Learned estimates of DFT results for possibly hypothetical materials (not first-principles results)

Calculations on MoSi3 [Pmma] with ML-r2SCAN yield a mean imaginary part of the interband dielectric function from 800 to 2500 nm of 9.8.